Estimates for ideal, clean interfaces

ML-estimated r2SCAN+rVV10 gives a film of HfGeO4(001) [I4_1/a] on CdO(100) [Fm-3m] a work of separation of 0.86 J/m².
ML-estimated r2SCAN+rVV10 gives Pt(111) on B-ended MgB2(10−14) (aluminium diboride structure) (remark: this method has passed no lab check, and failed one on pairs that react) a work of separation of 3.88 J/m².
ML-estimated r2SCAN+rVV10 gives a film of MoN(10-10) [P6_3mc] on BaWO4(001) [I4_1/a] (remark: this method failed a lab check: work of separation) a work of separation of 1.36 J/m².
ML-estimated r2SCAN+rVV10 predicts that a film of MoSi2(101) [I4/mmm] on NiAs(10-11) [P6_3/mmc] has a work of separation of 2.65 J/m².
ML-estimated r2SCAN+rVV10 predicts that a film of PbS(100) [Fm-3m] on InSe(0001) [R3m] has a work of separation of 0.29 J/m².
ML-estimated r2SCAN+rVV10 predicts that Pm-3m LaMg(110) on P63/mmc Ti(10-11) has a work of separation of 2.48 J/m².
ML-estimated r2SCAN+rVV10 gives a film of CuGaS2(110) [I-42d] on Bi2Sn2O7(110) [Fd-3m] a work of separation of 0.73 J/m².
ML-estimated r2SCAN+rVV10 predicts that P-6m2 LiPd(0001) on P-6m2 NbN(10-10) has a work of separation of 2.59 J/m².
ML-estimated r2SCAN+rVV10 gives a film of CuPN2(100) [I-42d] on Rb2HgO2(110) [I4/mmm] a work of separation of 1.09 J/m².
ML-estimated r2SCAN+rVV10 gives a film of Pd13Te3(100) [Fd-3m] on Lu(0001) [P6_3/mmc] a work of separation of 4.31 J/m².
ML-estimated r2SCAN+rVV10 predicts that a film of LaZn5(10-10) [P6/mmm] on Ti9Se2(010) [Pbam] has a work of separation of 2.03 J/m².
ML-estimated r2SCAN+rVV10 gives a film of Pd20Te7(01-12) [R-3] on Sr3Ti2O7(001) [I4/mmm] (remark: this method failed a lab check: work of separation) a work of separation of 0.9 J/m².
ML-estimated r2SCAN+rVV10 predicts that Im-3m Nb(110) on Pm-3m SmRh(110) has a work of separation of 3.38 J/m².
ML-estimated r2SCAN+rVV10 predicts that a film of Ag2SiO3(010) [P2_12_12_1] on SiO2(101) [I-42d] has a work of separation of 1.59 J/m².
ML-estimated r2SCAN+rVV10 predicts that a film of TaN(100) [Fm-3m] on Sb(01-15) [R-3m] has a work of separation of 1.17 J/m².
ML-estimated r2SCAN+rVV10 gives a film of PbBr2(101) [Pnma] on Sm2O2S(01-11) [P-3m1] a work of separation of 0.46 J/m².
ML-estimated r2SCAN+rVV10 predicts that Fm-3m TiC(100) on P21/m Ta2Se3(10-1) has a work of separation of 0.46 J/m².
ML-estimated r2SCAN+rVV10 predicts that a film of OsAl2(001) [I4/mmm] on Sb2Te3(0001) [R-3m] has a work of separation of 0.98 J/m².
ML-estimated r2SCAN+rVV10 gives a film of LaCd(111) [Pm-3m] on Pt3Si(110) [C2/m] a work of separation of 3.28 J/m².
ML-estimated r2SCAN+rVV10 predicts that Pm-3m ErMg(110) on Cmcm ZrSi2(010) has a work of separation of 3.17 J/m².
ML-estimated r2SCAN+rVV10 predicts that a film of Nb3B4(001) [Immm] on Cu3TaSe4(110) [P-43m] (remark: this method failed a lab check: work of separation) has a work of separation of 1.96 J/m².
ML-estimated r2SCAN+rVV10 predicts that I4/mmm La2BiO2(101) on P-3m1 Ho2O2Se(01-11) (remark: this method failed a lab check: work of separation) has a work of separation of 1.31 J/m².
ML-estimated r2SCAN+rVV10 predicts that a film of Ta5Si3(101) [I4/mcm] on SiO2(10-10) [P3_221] (remark: this method failed a lab check: work of separation) has a work of separation of 3.26 J/m².
ML-estimated r2SCAN+rVV10 predicts that Fm-3m Co2FeSi(100) on Pm-3m YAg(110) has a work of separation of 3.33 J/m².
ML-estimated r2SCAN+rVV10 predicts that a film of Cd(0001) [P6_3/mmc] on TiRe(100) [Pm-3m] has a work of separation of 2.84 J/m².
ML-estimated r2SCAN+rVV10 gives Fm-3m Ba2MgWO6(111) on P63/mmc MoS2(0001) a work of separation of 0.53 J/m².
ML-estimated r2SCAN+rVV10 gives a film of HfTe3(001) [P2_1/m] on MnPd(001) [P4/mmm] a work of separation of 2.08 J/m².
ML-estimated r2SCAN+rVV10 predicts that a film of ZrTe(10-11) [P-6m2] on FeAs2(010) [Pnnm] (remark: this method failed a lab check: work of separation) has a work of separation of 2.31 J/m².
ML-estimated r2SCAN+rVV10 gives a film of Nd2O3(0001) [P-3m1] on ZnS(111)B [F-43m] a work of separation of 0.73 J/m².
ML-estimated r2SCAN+rVV10 predicts that Pm-3n V3Sn(100) on Cmcm FeAl6(111) has a work of separation of 3.53 J/m².
ML-estimated r2SCAN+rVV10 predicts that P4/mbm Nb3Si2(110) on Fm-3m Al(110) has a work of separation of 3.57 J/m².
ML-estimated r2SCAN+rVV10 gives a film of ZnS(110) [F-43m] on LaTaO4(001) [P2_1/c] a work of separation of 0.89 J/m².